# Approximate values from a learned model (not simulated directly)

GaAs0.25Sb0.75/Al0.75Ga0.25Sb on InAs(001) | ML-HSE06 + SOC (remark: this method failed a lab check) | valence band lineup (GaAs₀.₂₅Sb₀.₇₅ measured from Al₀.₇₅Ga₀.₂₅Sb): 0.26 eV
junction between GaPSb (Sb content 62.5%) and Zn₀.₃₇₅Mg₀.₆₂₅Se₀.₈₇₅Te₀.₁₂₅, coherently strained to (001)-oriented InP | ML-HSE06 + SOC (remark: this method failed a lab check) | valence band lineup (GaP₀.₃₇₅Sb₀.₆₂₅ measured from Zn₀.₃₇₅Mg₀.₆₂₅Se₀.₈₇₅Te₀.₁₂₅): 1.57 eV
junction between GaAsSb (Sb content 62.5%) and InGaAs (In content 68.75%), coherently strained to (001)-oriented InP | ML-HSE06 + SOC (remark: this method failed a lab check) | valence band lineup (GaAs₀.₃₇₅Sb₀.₆₂₅ measured from In₀.₆₈₇₅Ga₀.₃₁₂₅As): 0.45 eV
In0.1875Ga0.8125As/Al0.875Ga0.125As on In0.375Al0.625As(001) | ML-HSE06 + SOC (remark: this method failed a lab check) | valence band lineup (In₀.₁₈₇₅Ga₀.₈₁₂₅As measured from Al₀.₈₇₅Ga₀.₁₂₅As): 0.44 eV
junction between InGaAs (In content 31.25%) and InGaAs (In content 50%), coherently strained to (001)-oriented AlP | ML-HSE06 + SOC (remark: this method failed a lab check) | valence band lineup (In₀.₃₁₂₅Ga₀.₆₈₇₅As measured from In₀.₅Ga₀.₅As): -0.04 eV
junction between In₀.₂₅Ga₀.₇₅As₀.₁₈₇₅Sb₀.₈₁₂₅ and InAlAs (In content 31.25%), coherently strained to (001)-oriented InP | ML-HSE06 + SOC (remark: this method failed a lab check) | valence band lineup (In₀.₂₅Ga₀.₇₅As₀.₁₈₇₅Sb₀.₈₁₂₅ measured from In₀.₃₁₂₅Al₀.₆₈₇₅As): 1.11 eV
MgO/AlAs on GaN(0001) | ML-HSE06 + SOC (remark: this method failed a lab check) | valence band lineup (MgO measured from AlAs): -1.48 eV
junction between In₀.₁₈₇₅Al₀.₂₅Ga₀.₅₆₂₅As₀.₃₇₅P₀.₆₂₅ and Al₀.₂₅Ga₀.₇₅As₀.₆₂₅P₀.₃₇₅, coherently strained to (001)-oriented GaP | ML-HSE06 + SOC (remark: this method failed a lab check) | valence band lineup (In₀.₁₈₇₅Al₀.₂₅Ga₀.₅₆₂₅As₀.₃₇₅P₀.₆₂₅ measured from Al₀.₂₅Ga₀.₇₅As₀.₆₂₅P₀.₃₇₅): -0.09 eV
junction between InGaAs (In content 62.5%) and Al₀.₃₁₂₅Ga₀.₆₈₇₅As₀.₇₅Sb₀.₂₅, coherently strained to (110)-oriented AlP₀.₃₁₂₅Sb₀.₆₈₇₅ | ML-HSE06 + SOC (remark: this method failed a lab check) | valence band lineup (In₀.₆₂₅Ga₀.₃₇₅As measured from Al₀.₃₁₂₅Ga₀.₆₈₇₅As₀.₇₅Sb₀.₂₅): -0.16 eV
junction between HgZnSe (Hg content 50%) and InP, coherently strained to (001)-oriented GaP | ML-HSE06 + SOC (remark: this method failed a lab check) | valence band lineup (Hg₀.₅Zn₀.₅Se measured from InP): -0.02 eV
junction between Si₀.₂₅Ge₀.₆₂₅Sn₀.₁₂₅ and SiGe (Ge content 28.125%), coherently strained to (110)-oriented Ge | ML-HSE06 + SOC (remark: this method failed a lab check) | valence band lineup (Si₀.₂₅Ge₀.₆₂₅Sn₀.₁₂₅ measured from Si₀.₇₁₈₇₅Ge₀.₂₈₁₂₅): 0.46 eV
junction between AlGaP (Al content 93.75%) and AlGaP (Al content 75%), coherently strained to (110)-oriented Si₀.₇₅Ge₀.₂₅ | ML-HSE06 + SOC (remark: this method failed a lab check) | valence band lineup (Al₀.₉₃₇₅Ga₀.₀₆₂₅P measured from Al₀.₇₅Ga₀.₂₅P): -0.12 eV
junction between InAlAs (In content 93.75%) and GaAs, coherently strained to (001)-oriented GaSb | ML-HSE06 + SOC (remark: this method failed a lab check) | valence band lineup (In₀.₉₃₇₅Al₀.₀₆₂₅As measured from GaAs): -0.34 eV
junction between GaAs and AlAsSb (Sb content 87.5%), coherently strained to (001)-oriented InAs | ML-HSE06 + SOC (remark: this method failed a lab check) | valence band lineup (GaAs measured from AlAs₀.₁₂₅Sb₀.₈₇₅): 0.21 eV
In0.75Ga0.25As0.1875P0.8125/Cd0.4375Mg0.5625Se on AlSb(001) | ML-HSE06 + SOC (remark: this method failed a lab check) | valence band lineup (In₀.₇₅Ga₀.₂₅As₀.₁₈₇₅P₀.₈₁₂₅ measured from Cd₀.₄₃₇₅Mg₀.₅₆₂₅Se): 1.07 eV
junction between InAlP (In content 81.25%) and In₀.₅Ga₀.₅As₀.₈₇₅P₀.₁₂₅, coherently strained to (001)-oriented In₀.₁₂₅Al₀.₈₇₅Sb | ML-HSE06 + SOC (remark: this method failed a lab check) | valence band lineup (In₀.₈₁₂₅Al₀.₁₈₇₅P measured from In₀.₅Ga₀.₅As₀.₈₇₅P₀.₁₂₅): -0.39 eV
junction between In₀.₂₅Al₀.₂₅Ga₀.₅As₀.₂₅Sb₀.₇₅ and InAs, coherently strained to (110)-oriented InAs | ML-HSE06 + SOC (remark: this method failed a lab check) | valence band lineup (In₀.₂₅Al₀.₂₅Ga₀.₅As₀.₂₅Sb₀.₇₅ measured from InAs): 0.43 eV
Cd0.875Mg0.125S/GaSb on GaSb(001) | ML-HSE06 + SOC (remark: this method failed a lab check) | valence band lineup (Cd₀.₈₇₅Mg₀.₁₂₅S measured from GaSb): -1.86 eV
junction between AlGaAs (Al content 18.75%) and InGaAs (In content 12.5%), coherently strained to (001)-oriented ZnSe | ML-HSE06 + SOC (remark: this method failed a lab check) | valence band lineup (Al₀.₁₈₇₅Ga₀.₈₁₂₅As measured from In₀.₁₂₅Ga₀.₈₇₅As): -0.18 eV
Al0.125Ga0.875As0.5625Sb0.4375/In0.75Ga0.25As on InP(001) | ML-HSE06 + SOC (remark: this method failed a lab check) | valence band lineup (Al₀.₁₂₅Ga₀.₈₇₅As₀.₅₆₂₅Sb₀.₄₃₇₅ measured from In₀.₇₅Ga₀.₂₅As): 0.23 eV
junction between ZnCdSe (Zn content 50%) and HgCdS (Hg content 6.25%), coherently strained to (001)-oriented AlP | ML-HSE06 + SOC (remark: this method failed a lab check) | valence band lineup (Zn₀.₅Cd₀.₅Se measured from Hg₀.₀₆₂₅Cd₀.₉₃₇₅S): 0.62 eV
junction between Zn₀.₈₇₅Cd₀.₁₂₅Se₀.₀₆₂₅Te₀.₉₃₇₅ and InAsP (P content 93.75%), coherently strained to (001)-oriented GaAs | ML-HSE06 + SOC (remark: this method failed a lab check) | valence band lineup (Zn₀.₈₇₅Cd₀.₁₂₅Se₀.₀₆₂₅Te₀.₉₃₇₅ measured from InAs₀.₀₆₂₅P₀.₉₃₇₅): 0.60 eV
junction between In₀.₁₂₅Ga₀.₈₇₅As₀.₀₆₂₅P₀.₉₃₇₅ and AlGaP (Al content 87.5%), coherently strained to (110)-oriented AlAs₀.₃₁₂₅P₀.₆₈₇₅ | ML-HSE06 + SOC (remark: this method failed a lab check) | valence band lineup (In₀.₁₂₅Ga₀.₈₇₅As₀.₀₆₂₅P₀.₉₃₇₅ measured from Al₀.₈₇₅Ga₀.₁₂₅P): 0.54 eV
junction between In₀.₈₁₂₅Al₀.₁₈₇₅As₀.₅P₀.₅ and InP, coherently strained to (001)-oriented In₀.₇₅Al₀.₂₅As | ML-HSE06 + SOC (remark: this method failed a lab check) | valence band lineup (In₀.₈₁₂₅Al₀.₁₈₇₅As₀.₅P₀.₅ measured from InP): 0.11 eV
In0.5625Al0.4375P/GaAs0.75Sb0.25 on InAs(001) | ML-HSE06 + SOC (remark: this method failed a lab check) | valence band lineup (In₀.₅₆₂₅Al₀.₄₃₇₅P measured from GaAs₀.₇₅Sb₀.₂₅): -0.75 eV
junction between In₀.₄₃₇₅Ga₀.₅₆₂₅As₀.₁₈₇₅P₀.₈₁₂₅ and InAlAs (In content 12.5%), coherently strained to (001)-oriented GaAs | ML-HSE06 + SOC (remark: this method failed a lab check) | valence band lineup (In₀.₄₃₇₅Ga₀.₅₆₂₅As₀.₁₈₇₅P₀.₈₁₂₅ measured from In₀.₁₂₅Al₀.₈₇₅As): 0.07 eV
junction between InAlP (In content 50%) and ZnMgSe (Zn content 68.75%), coherently strained to (001)-oriented InP | ML-HSE06 + SOC (remark: this method failed a lab check) | valence band lineup (In₀.₅Al₀.₅P measured from Zn₀.₆₈₇₅Mg₀.₃₁₂₅Se): 0.49 eV
Al0.125Ga0.875As0.9375P0.0625/Si0.09375Ge0.90625 on InP(110) | ML-HSE06 + SOC (remark: this method failed a lab check) | valence band lineup (Al₀.₁₂₅Ga₀.₈₇₅As₀.₉₃₇₅P₀.₀₆₂₅ measured from Si₀.₀₉₃₇₅Ge₀.₉₀₆₂₅): -0.56 eV
junction between InGaAs (In content 12.5%) and GaAsP (P content 68.75%), coherently strained to (110)-oriented Al₀.₉₃₇₅Ga₀.₀₆₂₅P | ML-HSE06 + SOC (remark: this method failed a lab check) | valence band lineup (In₀.₁₂₅Ga₀.₈₇₅As measured from GaAs₀.₃₁₂₅P₀.₆₈₇₅): 0.60 eV
junction between InAlN (In content 12.5%) and AlGaN (Al content 12.5%), coherently strained to (101̄0)-oriented Al₀.₅Ga₀.₅N | ML-HSE06 + SOC (remark: this method failed a lab check) | valence band lineup (In₀.₁₂₅Al₀.₈₇₅N measured from Al₀.₁₂₅Ga₀.₈₇₅N): -0.43 eV
junction between GaPSb (Sb content 75%) and AlP, coherently strained to (001)-oriented GaAs | ML-HSE06 + SOC (remark: this method failed a lab check) | valence band lineup (GaP₀.₂₅Sb₀.₇₅ measured from AlP): 1.74 eV
junction between AlGaAs (Al content 68.75%) and AlAsP (P content 43.75%), coherently strained to (001)-oriented GaAs | ML-HSE06 + SOC (remark: this method failed a lab check) | valence band lineup (Al₀.₆₈₇₅Ga₀.₃₁₂₅As measured from AlAs₀.₅₆₂₅P₀.₄₃₇₅): 0.34 eV